Surrogate-model predictions

fluorite-type CoSi2, Zr substituting Si and migrating via a Si vacancy | ML-r2SCAN | energy barrier for diffusion (excluding formation): 2.03 eV
In0.5Ga0.5As, with In and Ga in alternate (001) planes (the real alloy is mostly random), Mn interstitial in the +1 charge state | ML-predicted HSE06 | rate-limiting migration barrier: 0.47 eV
Ge (Fd-3m), +2 state of interstitial Ba, diamond-cubic | estimated HSE06 | rate-limiting migration barrier: 1.59 eV
zinc-blende ZnS, F atom at an interstitial site with charge -1 | surrogate r2SCAN | migration barrier: 1.2 eV
TiN (Fm-3m), Li on Ti moving with a neighbouring V_Ti, rock-salt | estimated r2SCAN | hopping barrier for long-range diffusion: 3.14 eV
ZnTe (F-43m), He migration by the interstitial mechanism, zinc-blende, charge +2 | estimated r2SCAN | migration barrier: 0.73 eV
silicon, Co on interstitial sites in the +2 charge state | estimated r2SCAN | migration barrier: 0.61 eV
La2O3 (P-3m1), Ta in interstitial configuration in charge state +3, hexagonal | ML-HSE06 | migration energy: 1.74 eV
ZnSe (F-43m), S migration by the interstitial mechanism, zinc-blende, charge 0 | surrogate r2SCAN | energy barrier for diffusion (excluding formation): 0.65 eV
Y3Al5O12 (Ia-3d), Pd_int, q = 0, garnet | estimated HSE06 | migration energy: 0.52 eV
ZnO (P63mc), C migration by the vacancy mechanism, wurtzite, on Zn's site, paired with a vacancy of Zn, charge 0 | ML-estimated HSE06 | rate-limiting migration barrier: 2.87 eV
GaN, Ag(i) with charge +2, wurtzite | surrogate r2SCAN | diffusion barrier: 0.81 eV
MgO (Fm-3m), migration of interstitial P, rock-salt, charge +5 | ML-r2SCAN | migration barrier: 3.23 eV
SiC (P63mc), interstitial As diffusion, 4H, charge +3 | surrogate r2SCAN | migration enthalpy: 2.6 eV
wurtzite AlN, vacancy-assisted Te on N sites (with V_N) carrying total charge 0 | ML-predicted r2SCAN | migration energy: 5.2 eV
hafnon, HfSiO4, interstitial Ti atom in the 0 charge state | surrogate r2SCAN | migration enthalpy: 0.68 eV
tetragonal SrTiO3, interstitial Cu carrying total charge +3 | ML-r2SCAN | hopping barrier for long-range diffusion: 1.77 eV
bulk 2H-MoS2, interstitial Nb atom, q = +3 | ML-predicted r2SCAN | migration barrier: 1.53 eV
C (Fd-3m), vacancy-mediated Lu diffusion, diamond-cubic, on C's site, paired with a vacancy of C, charge -2 | surrogate HSE06 | diffusion barrier: 9.1 eV
ZrSiO4, As(i)^+5, zircon-type | ML-estimated HSE06 | migration barrier: 1.62 eV
zinc-blende CdTe, Y(i)(+3) | ML-HSE06 | migration barrier: 1.15 eV
TiO2, P_O + V_O complex carrying total charge -1, rutile | ML-estimated r2SCAN | energy barrier for diffusion (excluding formation): 2.48 eV
Y2O3, interstitially diffusing Bi with charge +5, bixbyite | ML-estimated r2SCAN | long-range migration barrier: 2.12 eV
SnO2 (P42/mnm), +1 state of As_i, rutile | ML-estimated HSE06 | migration enthalpy: 0.91 eV
Cu (Fm-3m), H hopping via vacancies, fcc, on Cu's site, paired with a vacancy of Cu | ML-r2SCAN | diffusion barrier: 0.6 eV
SnO (P4/nmm), C_O–V_O pair with charge 0, tetragonal | ML-predicted r2SCAN | activation energy for migration: 1.49 eV
polar orthorhombic HfO2, Ru_int in charge state +2 | estimated r2SCAN | migration barrier: 3.15 eV
BN (P63/mmc), Cr in interstitial configuration in the +2 charge state, hexagonal | ML-estimated r2SCAN | migration barrier: 0.54 eV
α-quartz SiO2, Sb_i [0] | ML-predicted r2SCAN | kinetic barrier to long-range diffusion: 0.7 eV
fcc Al, diffusing O interstitials | ML-estimated r2SCAN | migration barrier: 0.88 eV
HfZrO4 (Pc), diffusing Mn interstitials with charge 0, ordered ferroelectric | ML-predicted r2SCAN | hopping barrier for long-range diffusion: 1.84 eV
tetragonal ZrO2, Mn atom at an interstitial site in charge state +2 | surrogate r2SCAN | migration enthalpy: 2.05 eV